All values below are estimates from a machine-learned model of what the named method would give, not calculations or measurements. Some random noise has been added.

For the 1NN complex of C occupying one Si site with the Mg-on-Ge substitution in SiGe, ordered as zinc blende (the real alloy is random), ML-HSE06 gives the pair binding energy (neutral charge states, negative if unbound) as 1.37 eV.
We consider the first-neighbour pair formed by the Nb_i defect and an extra C atom between lattice sites in SiGe (F-43m), for which the ML-HSE06 pairing energy (isolated neutral defects minus neutral pair, positive if bound) is about 1.31 eV.
[ML-HSE06] The binding energy (separated minus paired, all defects neutral) for the Bi_Si substitutional defect adjacent to substitutional vanadium in Si (Fd-3m) is 1.63 eV.
ML-HSE06 binding energy for the nearest-neighbour pair of a single Al interstitial and the Ru interstitial in SiGe (F-43m) (remark: all defects neutral): 1.3 eV.
For a system consisting of the 1NN complex of an interstitial F atom with one H atom in place of a host Ge atom in SiGe, the ML-HSE06 binding energy (separated minus paired, all defects neutral) is 2.2 eV.
